Machine-learning estimates, not calculations

hafnium silicate (HfSiO4) [I41/amd], cobalt hopping between interstitial positions, zircon-type, q = +3
functional: surrogate r²SCAN
migration barrier: 1.07 eV